Values estimated by a neural network for known or invented materials (not first-principles results)

When the Cmcm Pd$_3$Te$_2$(010)/I4$_1$/a SrAu$_2$O$_4$(110) contact is calculated with ML-r2SCAN+rVV10 with HSE06 band edges (remark: this method failed a lab check), the electron barrier is 1.3 eV.
We ran ML-r²SCAN on ZrMg$_2$O$_3$ (space group P6$_3$/mmc, No. 194) and found that its shear modulus is 139 GPa.
When a (103)-oriented Al$_4$Fe$_5$Si surface (space group P4/mmm, No. 123) is calculated with an ML model of the study of adsorption in HSE06+D4 (starting from r2SCAN's structures), the adsorption energy of H2O by HSE06+D4 is -0.7 eV.
We ran ML-r2SCAN+rVV10 on AlMg$_4$SbTe$_4$ (space group I$\bar{4}$, No. 82) and found that its hole mass is 1.2 m_e.
When LiRbSe (space group Pnma, No. 62) is calculated with ML-r²SCAN, the static dielectric constant is 8.
When GeSb$_6$TeI$_4$ (space group Cm, No. 8) is calculated with ML-r2SCAN+rVV10, the formation energy is -0.2 eV per atom.
We ran ML-r²SCAN on Ni$_2$Ge (space group P$\bar{6}$2m, No. 189) (remark: without LO-TO splitting) and found that its highest zone-center phonon frequency is 303 cm⁻¹.
We ran ML-r²SCAN on Ra2Be2ZrO6 (space group C2/m) and found that its bulk modulus is 100 GPa.